# Predictions of a model fitted to DFT for known or invented materials (not first-principles results)

With ML-DFT-r2SCAN, we obtain for amorphous As71Y15Ti14 oxide (remark: a learned potential made the glass) a per-atom formation energy of -2.28 eV/atom.
With ML-r2SCAN+D3, we obtain for a-Si–As–Te–Se (7 at.% Si, 29 at.% As, 10 at.% Te and 54 at.% Se) (remark: a learned potential made the glass) a per-atom formation energy of -0.08 eV/atom.
With ML-DFT-r2SCAN, we obtain for amorphous Y68Si32 oxynitride with 27% N (remark: a learned potential made the glass) a per-atom formation energy of -2.95 eV/atom.
With ML-DFT-r2SCAN, we obtain for a-MgSiYON (15.9 at.% Mg, 13.7 at.% Si, 13.3 at.% Y, 44.5 at.% O and 12.6 at.% N) (remark: a learned potential made the glass) a per-atom formation energy of -2.76 eV/atom.